Output of a DFT surrogate:

| Compound | Space group | System | Theory | Migration barrier [eV] |
|---|---|---|---|---|
| Pt3Nb2S8 | Pbam | Nb diffusion via vacancies, ion charge: 3, path: the easiest | ML-r²SCAN+rVV10 on a learned potential's paths | 1.96 |